Rough figures, taken from calculations and perturbed at random.

Approximate r2SCAN+rVV10 with HSE06 band edges | a CaGa4O7 (100) (C2/c)/FeF2 (101) (P4_2/mnm) heterostructure | conduction band offset Ec(CaGa4O7) − Ec(FeF2) | about -1.68 eV
In the case of a La2O3 (0001) (P-3m1)/TlBr (110) (Pm-3m) heterostructure, the conduction band offset Ec(La2O3) − Ec(TlBr) from approximate r2SCAN+rVV10 with HSE06 band edges is 3.1 eV.
Approximate r2SCAN+rVV10 with HSE06 band edges | Fm-3m AgCl(111) on R-3m Bi2Te3(0001) | conduction band offset Ec(AgCl) − Ec(Bi2Te3) | 2.41 eV
We consider a LaAlO3 (10-14) (R-3c)/GaN (110) (F-43m) heterostructure, for which the approximate r2SCAN+rVV10 with HSE06 band edges conduction band offset Ec(LaAlO3) − Ec(GaN) is about 0.7 eV.
